Properties predicted by machine learning for possibly hypothetical materials (not first-principles results)

Task: estimate the ML-HSE06 on a learned potential's paths result for Va_{Si} migration in Mg11BeSi12As24 (P1, #1) (ion charge: 3, path: the easiest).
Answer: migration barrier 1.3 eV

Task: estimate the ML-HSE06 on a learned potential's paths result for Va_{Fe} migration in SrIn2Fe2CN6 (Pna2_1, #33) (ion charge: 3, path: the easiest).
Answer: migration barrier 1.6 eV